Estimated by a model fitted to DFT

AuZn(110) [Pm3̄m]/CaSO₄(100) [Cmcm] interface | estimated r2SCAN+rVV10 (remark: this method failed a lab check: work of separation) | work of separation per unit area 0.42 J/m2
Pmmn Ag3Sn(100) on Fm-3m Cs2PtCl6(111) | estimated r2SCAN+rVV10 (remark: this method failed a lab check: work of separation) | work of separation per unit area 0.41 J/m2
Ta₂Te₃(201̄) [C2/m]/PtS(101) [P4₂/mmc] interface | estimated r2SCAN+rVV10 (remark: this method failed a lab check: work of separation) | work of separation per unit area 0.52 J/m2
R-3m CaUO4(01-12) on P-62m SrP(10-10) | estimated r2SCAN+rVV10 | work of separation per unit area 1.67 J/m2
RbAgO(110) [I4/mmm]/Si(110) [Fd3̄m] interface | estimated r2SCAN+rVV10 | work of separation per unit area 0.95 J/m2
Ni₃Si(100) [Pm3̄m]/PtCoO₂(0001) [R3̄m] interface | estimated r2SCAN+rVV10 | work of separation per unit area 6.07 J/m2
TiAl(101)/La-terminated La₂SiO₅(010) | estimated r2SCAN+rVV10 (remark: this method failed a lab check: a work of adhesion's change between two substrates) | interface separation energy 1.46 J/m2
P63/mmc Zr3Al3C5(0001) on Fdd2 PtF4(100) | estimated r2SCAN+rVV10 (remark: this method failed a lab check: work of separation) | work of separation per unit area 4.21 J/m2